Crystal, Symmetry, Method, K0 [GPa]
LaPt3Ag, I4mm, ML-r²SCAN, 143
La7InPd5, P2/c, ML-r2SCAN+D4, 55
Bi2CoFeAl2Hf2, F-43m, ML-r²SCAN, 106
Bi3Nb12Rb4K2Cl3O36, P-1, ML-r2SCAN+rVV10, 54
Nb2PtBaO8, P63mc, ML-r²SCAN, 105
RuZnLaSrO6, P21, ML-r²SCAN, 159
Li4Cs2SbAs, Pmm2, ML-r2SCAN+rVV10, 17.5
Cs2Na2Sr2P2BiSbAs2, Pm, ML-r²SCAN, 22.9
Tl2Au2P2Se6, C2/m, ML-r2SCAN+rVV10, 25.6
W2Rb3Cs3N6, I-4, ML-r²SCAN, 33.2
Na2Co2GeO6, C2/m, ML-r²SCAN, 127
Cd5Zn4Mg6Te15, Cmc21, ML-r²SCAN, 40.8